Surrogate-model predictions

Pnma NiSi(001) on R-3m RbDyO2(10-14) was studied in surrogate r2SCAN+rVV10 (remark: this method failed a lab check: work of separation), where its work of separation equals 1.41 J/m². Pm-3m TiRe(110) on Pnma IrSi(101) was studied in surrogate r2SCAN+rVV10, where its work of separation equals 5.66 J/m². Within surrogate r2SCAN+rVV10, HfW$_2$(110) (Fd$\bar{3}$m) with a TiRu(110) (Pm$\bar{3}$m) overlayer is found to have a work of separation of 5.15 J/m². Within surrogate r2SCAN+rVV10, La$_2$SiO$_5$(010) (P2$_1$/c) with a ZrRu(110) (Pm$\bar{3}$m) overlayer (remark: this method failed a lab check: work of separation) is found to have a work of separation of 1.43 J/m². Pm-3m TiTc(100) on Fd-3m MgRh2O4(100) was studied in surrogate r2SCAN+rVV10 (remark: this method failed a lab check: work of separation), where its work of separation equals 5.48 J/m². P63/mmc V2GaC(0001) on R-3m RbTmO2(0001) was studied in surrogate r2SCAN+rVV10 (remark: this method failed a lab check: work of separation), where its work of separation equals 0.44 J/m². ZnPdF$_6$(0001) (R$\bar{3}$) with a PtS$_2$(0001) (P$\bar{3}$m1) overlayer was studied in surrogate r2SCAN+rVV10, where its work of separation equals 0.31 J/m². the La(111)/N-ended ε-TaN-type TaN(11$\bar{2}$1) interface was studied in surrogate r2SCAN+rVV10 (remark: this method has passed no lab check, and failed one on pairs that react), where its work of separation equals 3.06 J/m².